Machine-learning estimates, not calculations

Formula & Theory & Remark & Work of separation [J/m²] \\
\hline
NaLuS₂(0001) with a RbBr(110) overlayer & surrogate r2SCAN+rVV10 & - & 0.65 \\
Fm-3m Rh(100) on I4/mmm Sr2TiO4(001) & surrogate r2SCAN+rVV10 & this method failed a lab check: work of separation & 1.37 \\